Values estimated by a neural network for materials that may not exist

Task: estimate the ML-r2SCAN result for orthorhombic Au2HfPd3 in Cmmm.
Answer: ρ × λ (best axis) 15.6 ×10⁻¹⁶ Ω m²

Task: estimate the ML-r2SCAN result for monoclinic Ba2Mg2Si3 in C2/m.
Answer: ρ × λ (best axis) 56.3 ×10⁻¹⁶ Ω m²

Task: estimate the ML-r2SCAN+U result for trigonal Fe2O9OsSr3 in P-3m1.
Answer: ρ × λ (best axis) 51.6 ×10⁻¹⁶ Ω m²

Q: What does ML-r2SCAN give for triclinic Co6Ga4PbZn in P-1?
A: The ρ × λ (best axis) is 16.6 ×10⁻¹⁶ Ω m².

Q: What does ML-r2SCAN give for orthorhombic FeIr2La2 in Immm?
A: The ρ × λ (best axis) is 15.2 ×10⁻¹⁶ Ω m².

Q: What does ML-r2SCAN give for tetragonal GeMg2Pt8 in P4/mmm?
A: The ρ × λ (best axis) is 9.5 ×10⁻¹⁶ Ω m².

Task: estimate the ML-r2SCAN+rVV10 result for monoclinic H4P2Pd13RhTe4 in P2/m.
Answer: ρ × λ (best axis) 15.9 ×10⁻¹⁶ Ω m²

Task: estimate the ML-r2SCAN result for Sn2Au2Te3 in C2/m.
Answer: ρ × λ (best axis) 23.6 ×10⁻¹⁶ Ω m²

Task: estimate the ML-r2SCAN result for rhombohedral AlCuSnSr in R3m.
Answer: ρ × λ (best axis) 19.1 ×10⁻¹⁶ Ω m²

Q: What does ML-r2SCAN give for hexagonal AuCu3PdZn3 in P-6m2?
A: The ρ × λ (best axis) is 8.7 ×10⁻¹⁶ Ω m².

Task: estimate the ML-r2SCAN result for hexagonal BSi3Zr5 in P6_3/mcm.
Answer: ρ × λ (best axis) 11.1 ×10⁻¹⁶ Ω m²

Task: estimate the ML-r2SCAN result for orthorhombic CuGa5LaPt in Imm2.
Answer: ρ × λ (best axis) 14.0 ×10⁻¹⁶ Ω m²

Q: What does ML-r2SCAN give for monoclinic Ge4Ru3 in C2/m?
A: The ρ × λ (best axis) is 15.9 ×10⁻¹⁶ Ω m².

Q: What does ML-r2SCAN give for Ca2Fe4MnGe3 in P-4m2?
A: The ρ × λ (best axis) is 24.5 ×10⁻¹⁶ Ω m².

Q: What does ML-r2SCAN give for monoclinic Au3Bi2Ga in C2/c?
A: The ρ × λ (best axis) is 14.3 ×10⁻¹⁶ Ω m².

Task: estimate the ML-r2SCAN result for tetragonal Al5Mo4Pd in P4/mmm.
Answer: ρ × λ (best axis) 9.5 ×10⁻¹⁶ Ω m²

Q: What does ML-r2SCAN give for ScTi2Pd in P4/mmm?
A: The ρ × λ (best axis) is 13.0 ×10⁻¹⁶ Ω m².

Task: estimate the ML-r2SCAN result for hexagonal B3Nd2Rh7 in P6/mmm.
Answer: ρ × λ (best axis) 10.9 ×10⁻¹⁶ Ω m²

Q: What does ML-r2SCAN give for orthorhombic In2NbZr3 in Cmmm?
A: The ρ × λ (best axis) is 18.1 ×10⁻¹⁶ Ω m².

Task: estimate the ML-r2SCAN result for Hf3Zn34Ir6Pt3Rh in P4/mmm.
Answer: ρ × λ (best axis) 15.4 ×10⁻¹⁶ Ω m²

Task: estimate the ML-r2SCAN result for tetragonal InNbPdZr in P4mm.
Answer: ρ × λ (best axis) 10.8 ×10⁻¹⁶ Ω m²

Q: What does ML-r2SCAN give for monoclinic Ca2Ga3Zn2 in C2/m?
A: The ρ × λ (best axis) is 12.6 ×10⁻¹⁶ Ω m².

Task: estimate the ML-r2SCAN result for tetragonal In5IrNi4 in P4/mmm.
Answer: ρ × λ (best axis) 9.9 ×10⁻¹⁶ Ω m²

Task: estimate the ML-r2SCAN+rVV10 result for tetragonal Ba4CrSn2Te10 in I4mm.
Answer: ρ × λ (best axis) 51.5 ×10⁻¹⁶ Ω m²